1. Ti2Ga3/β-Ga2O3 (100) Schottky contact: ML-r2SCAN with HSE06 band edges (remark: this method failed a lab check) n-SBH 0.15 eV
2. TiTe2–monolayer ZrS3 interface: ML-r2SCAN+rVV10 with HSE06 band edges (remark: this method failed a lab check) n-SBH 0.34 eV
3. K2NaScF6 [Fm-3m], (100) surface: ML-r²SCAN E_vac − E_VBM 7.34 eV
4. PtO2(NO2)(NO3) [P42]: ML-r2SCAN+rVV10 G-modulus 14.4 GPa
5. Mo (110)–monolayer SnS2 interface: ML-r2SCAN+rVV10 work per unit area to rigidly separate the interface 7.72 J m⁻²
6. PdSb2/H-terminated diamond (110) Schottky contact: ML-r2SCAN with HSE06 band edges (remark: this method failed a lab check) n-SBH 4.91 eV
7. MnCoAl5 [P4/mmm], (112) surface: ML-r²SCAN ΔE_Cl* (r2SCAN) -1.65 eV
8. cubic ScPt (111) deposited on rhombohedral Ga2O3 (0001): ML-r2SCAN+rVV10 with HSE06 band edges (remark: this method failed a lab check) n-SBH 0.56 eV
9. CeSn3 [P63/mmc], (11-20) surface: ML-r²SCAN work function Φ 3.86 eV
10. SrBiZnNbO6 [P21]: ML-r²SCAN (remark: without LO-TO splitting) top zone-centre optical mode 785 cm⁻¹
11. (BF3)(PF3) [P21/c], (101) surface, from the bulk band edges: ML-HSE06 E_vac − E_VBM 9.19 eV
12. CaAl2Se2S2 [I-4]: ML-r²SCAN electron effective mass m* 0.59 m_0
13. LiSbSeS [Pnma]: ML-r²SCAN mean κ_lat at 300 K with no phonon–isotope scattering (r2SCAN phonon BTE) 1.49 W/(m·K)
14. PtSi3P4 [I-42m]: ML-HSE06 electronic contribution to the dielectric constant 14.9
15. non-crystalline S0.48Ge0.25Si0.12Se0.11Sb0.04: ML-HSE06 (remark: a learned potential made the glass) estimated electronic gap not counting tail states 2.57 eV
16. BiSbSe [P213]: ML-PBEsol+SOC electron-phonon resistivity at 300 K 78 μΩ-cm
17. hexagonal BN (0001)/TiSi2 (010) [Fddd] stack, fit 3: ML-r2SCAN+rVV10 (remark: this method failed a lab check) work of separation W_sep 0.37 J m⁻²
18. Sr2W2AuSN9 [P21]: ML-r²SCAN B0 54 GPa
19. LaMn3AlN4 [I41/a]: ML-r²SCAN electron effective mass m* 1.79 m_0
20. Cs3PdF6 [P4/mnc]: ML-r²SCAN clamped-ion permittivity ε∞ computed with the r2SCAN functional 2.59
21. BaLi7MgInO7 [P21/c]: ML-r²SCAN estimated electronic band gap 4.02 eV
22. amorphous Al78Hf12Y10 oxide: ML-r2SCAN+rVV10 (remark: a learned potential made the glass) elastic modulus 150 GPa
23. Mg2Ti3O7 [P-1], (010) surface: ML-r²SCAN surface energy 1.14 J m⁻²
24. Ti (0001)–monolayer Sb2Te3 interface: ML-r2SCAN+rVV10 work per unit area to rigidly separate the interface 4.03 J m⁻²
25. non-crystalline Sb0.4La0.37As0.16Se0.07: ML-r2SCAN with HSE06's shift (remark: a learned potential made the glass; this method failed a lab check) estimated Tauc band gap 1.39 eV
26. HfNb3Zn8 [P3m1]: ML-r²SCAN ħω_p 2.58 eV
27. Au (111)–monolayer ZrS2 interface: ML-r2SCAN+rVV10 work per unit area to rigidly separate the interface 0.62 J m⁻²
28. In5Si2 [P3m1], In/Si site exchange, charge: 0: ML-r²SCAN site-exchange energy for two neighboring atoms 0.13 eV
29. Rb2NaCrF6 [P42/m]: ML-r2SCAN+U (remark: without LO-TO splitting) top zone-centre optical mode 569 cm⁻¹
30. non-crystalline Te0.64W0.24Se0.12: ML-r²SCAN (remark: a learned potential made the glass) static dielectric constant 19.7
31. cubic KHgF3 (110)/cubic BaTe (100) stack: ML-r2SCAN+rVV10 (remark: this method failed a lab check) work of separation W_sep 1.10 J m⁻²
32. non-crystalline Te0.62Ga0.24As0.1Ge0.04: ML-r2SCAN+rVV10 (remark: a learned potential made the glass) mass density 5.34 g cm⁻³